Learned estimates of DFT results for materials that may not exist.

rhombohedral MgCrBr₆ [R3̄], (010) surface plane by ML-r²SCAN+U+rVV10 → surface energy γ 0.20 J/m²
orthorhombic BeAl₃As₃S [Pmn2₁], (110) surface plane by ML-DFT (r2SCAN) → surface energy γ 0.66 J/m²
rhombohedral ordered GdZn₀.₈₇₅Cd₀.₁₂₅Te [R3̄], (415̄0) surface plane by ML-r²SCAN+rVV10 → surface energy γ 0.82 J/m²
Ti6ZnBi [P-6m2], (0001) surface by ML-DFT (r2SCAN) → surface energy γ 1.46 J/m²
tetragonal La₂Ru₅Ga₉ [I4/mmm], (101) surface plane by ML-DFT (r2SCAN) → surface energy γ 1.49 J/m²
orthorhombic Sr₃Ca₁₂Si₄O₂ [Pmma], (001) surface plane by ML-DFT (r2SCAN) → surface energy γ 0.55 J/m²
orthorhombic Gd₃MnO₇ [Cmcm], (011) surface plane by ML-r²SCAN+rVV10 → surface energy γ 1.10 J/m²
triclinic dipotassium tungstate (K₂WO₄) [P1̄], (011̄) surface plane by ML-DFT (r2SCAN) → surface energy γ 0.24 J/m²
cubic Mo₃N₄ [Pm3̄m], (111) surface plane by ML-DFT (r2SCAN) → surface energy γ 0.67 J/m²
orthorhombic Ba₃Sb₂O [Pbam], (021) surface plane by ML-r²SCAN+rVV10 → surface energy γ 0.65 J/m²
cubic barium hexaboride (BaB₆) [Pm3̄m], (111) surface plane by ML-DFT (r2SCAN) → surface energy γ 1.93 J/m²
hexagonal BaPd₆Sn₄ [P6̄m2], (112̄1) surface plane by ML-DFT (r2SCAN) → surface energy γ 0.91 J/m²
NaLiMgTe2 [P3m1], (21-30) surface by ML-r²SCAN+rVV10 → surface energy γ 0.41 J/m²
hexagonal Bi₃OS₃ [P6₃/m], (0001) surface plane by ML-DFT (r2SCAN) → surface energy γ 0.17 J/m²
tetragonal LaZnP₃ [I4mm], (101) surface plane by ML-DFT (r2SCAN) → surface energy γ 0.59 J/m²
tetragonal Li₂AcAlS₄ [I4̄2m], (110) surface plane by ML-DFT (r2SCAN) → surface energy γ 0.65 J/m²
rhombohedral Re₂Tc₂MoO₁₂ [R3̄m], (011̄5) surface plane by ML-DFT (r2SCAN) → surface energy γ 0.90 J/m²
rhombohedral La₂FeAlO₆ [R3̄], (011̄5) surface plane by ML-r²SCAN+U → surface energy γ 1.38 J/m²
rhombohedral NaAgCl₂ [R3̄m], (101̄4) surface plane by ML-DFT (r2SCAN) → surface energy γ 0.21 J/m²
GeZrF6 [Cmme], (110) surface by ML-DFT (r2SCAN) → surface energy γ 0.25 J/m²
triclinic AuAsSe₄ [P1̄], (001) surface plane by ML-r²SCAN+rVV10 → surface energy γ 0.15 J/m²
hexagonal SrCa₂Cu₅Pt₁₀ [P6/mmm], (303̄1) surface plane by ML-DFT (r2SCAN) → surface energy γ 1.60 J/m²
tetragonal CsNiAs [P4/nmm], (001) surface plane by ML-r²SCAN+rVV10 → surface energy γ 0.13 J/m²
Ni5Pt4 [I4/mmm], (101) surface by ML-r²SCAN+rVV10 → surface energy γ 2.44 J/m²